Rough figures, taken from calculations and perturbed at random

Compound & Space group & System & Theory & Remark & Result \\
\hline
zinc-blende InP & - & Zn on In's site next to interstitial H & approximate HSE06 & - & reaction energy gain for Zn_In(-1) + H_i(+1) → Zn_In–H_i(0) 0.74 eV \\
m-HfO2 & - & Lu on Hf's site next to N on O's site & approximate HSE06 & the host may rearrange around Lu_Hf–N_O(+1) & binding energy for Lu_Hf(-1) + N_O(+2) → Lu_Hf–N_O(+1) 0.49 eV \\
wurtzite GaN & - & empty N lattice site next to As substituting for N & approximate HSE06 & - & binding energy (positive if they attract) (As_N(0) + v_N(+3) → As_N–v_N(+3)) 0.84 eV \\
wurtzite AlN & - & nearest-neighbor pair of the Al vacancy and a Zn atom occupying an Al site & approximate HSE06 & Zn_Al–v_Al(+1) can rearrange into a lower defect; Zn_Al–v_Al can rearrange into a lower defect; v_Al can rearrange into a lower defect & complex binding energy for total charge +1 0.08 eV \\
monoclinic ZrO2 & - & Hf on Zr's site next to Y on Zr's site & approximate HSE06 & - & energy released by the reaction Hf_Zr(0) + Y_Zr(0) → Hf_Zr–Y_Zr(0) -0.1 eV \\
zinc-blende SiC & - & C on Si's site next to O on C's site & approximate HSE06 & - & fixed-charge binding energy for C_Si(0) + O_C(+2) → C_Si–O_C(+2) 1.53 eV \\
Hf0.5Zr0.5O2 in hafnia's polar orthorhombic form, with Hf and Zr in alternate (001) planes & - & Mg occupying one Hf site and the H_i defect on neighbouring sites & approximate HSE06 & - & binding energy when E_F lies at the conduction band's bottom -0.35 eV \\
zinc-blende GaAs & F-43m & Zn in place of one Ga atom beside Ga replacing an As atom & approximate HSE06 & - & charge-conserving binding energy for Ga_As(+1) + Zn_Ga(-1) → Ga_As–Zn_Ga(0) 1.01 eV \\
HfSiO4 & I41/amd & complex of P on the Si sublattice and H at an interstitial site at nearest-neighbour separation & approximate HSE06 & - & energy released by the reaction P_Si(+1) + H_i(+1) → P_Si–H_i(+2) -0.17 eV \\
cubic BAs & F-43m & nearest-neighbor pair of a vacancy on the boron site and silicon at an arsenic site & approximate HSE06 & - & binding energy for Si_As(-1) + v_B(0) + h⁺ → Si_As–v_B(0) 0.49 eV \\
diamond cubic Si & - & As_Si substitution paired with substitutional Pt on the Si sublattice & approximate HSE06 & - & binding energy (positive if they attract) (As_Si(+1) + Pt_Si(-1) + e⁻ → As_Si–Pt_Si(-1)) 0.9 eV \\
rock-salt MgO & - & single Mg vacancy and Li on the Mg sublattice on neighbouring sites & approximate HSE06 & - & reaction energy gain for Li_Mg(-1) + v_Mg(-1) → Li_Mg–v_Mg(-2) -0.43 eV \\
zircon, ZrSiO4 & - & nearest-neighbour pair of P occupying one Si site and an extra H atom between lattice sites & approximate HSE06 & some electrons of P_Si(-3) may be the host's own & binding energy when E_F lies at the host's own trapped electron's level 0.1 eV \\
β-Ga2O3 & - & Cl replacing an O atom next to a Fe_Ga substitution & approximate HSE06 & - & charge-conserving binding energy for Cl_O(+1) + Fe_Ga(0) → Cl_O–Fe_Ga(+1) -0.11 eV \\
InGaZnO4 & P2/m & V_O vacancy beside a V_Ga vacancy, an ordered alloy & approximate HSE06 & the host may rearrange around v_Ga–v_O(+2); a lower state of v_Ga–v_O(+2) may be missing; the host may rearrange around v_Ga(0); v_Ga can rearrange into a lower defect & binding energy for v_Ga(0) + v_O(+2) → v_Ga–v_O(+2) 1.49 eV \\
α-quartz SiO2 & - & complex of a single F interstitial and N on the O sublattice at nearest-neighbour separation & approximate HSE06 & N_O–F_i can rearrange into a lower defect; F_i can rearrange into a lower defect & binding energy of the complex formed via N_O(0) + F_i(-1) → N_O–F_i(-1) 0.39 eV \\